Rough figures, taken from calculations and perturbed at random

{"formula": "polar orthorhombic HfO2", "case": "O_i interstitial beside Ti substituting for Hf", "xc": "approximate HSE06", "remark": "Ti_Hf–O_i(-6) may not be converged", "pair binding energy at total charge -6 [eV]": -0.43}